Estimates, from a fitted model

For each compound: ML-estimated forbidden gap [eV]; ML-estimated energy of formation [eV per atom]
Li₃Mn₂In₃S₈ = 2.66 -1.1
BaRb₂ScAg₅S₆ = 1.99 -1.1
Ga₀.₉B₀.₁N = 3.51 -0.73
TaIr₀.₈₅Ni₀.₁₅Ge = 1.11 -0.55
I-4 Cu1.881Al0.209Zn1.06Ge0.95Se4 = 1.43 -0.49
RbSnBr₂Cl = 2.44 -1.4
Ag₂In₂GeTe₆ = 0.86 -0.26
Tm₂Ir₂O₆.₈S₀.₂ = 1.47 -2.4
Pnma BaLa₁.₉₂Sm₀.₀₈Te₄ = 1.43 -1.8
BiI₀.₆Br₀.₄ = 0.15 -0.38
Pnma HoMn₀.₉₆Fe₀.₀₄O₃ = 1.38 -3.0
KLiTl₂F₈ = 5.00 -2.3
Sm₄AlBiS₉ = 1.99 -1.8
Ba0.9Cd0.1LaAgSe3 = 2.20 -1.7
Ca₂Sc₀.₀₈Al₀.₉₂NbO₆ = 4.15 -3.4
Ba₂CoSbSe₅ = 0.99 -1.2
Cr₀.₀₂Bi₀.₉₈BrO = 2.54 -1.2
BiCu3LiS4 = 1.06 -0.49
P2₁/c K₀.₃Cs₀.₇BSe₃ = 2.27 -0.65
CaO₀.₉₈S₀.₀₂ = 6.59 -3.3
Ge₄P₄Ru = 1.46 -0.33
Ti₂Cd₂As₄RuO₁₈ = 2.25 -1.8
SmFe₀.₉₂Al₀.₀₈O₃ = 2.18 -2.9
Ba1.98Sr0.02ScTaO6 = 4.41 -3.6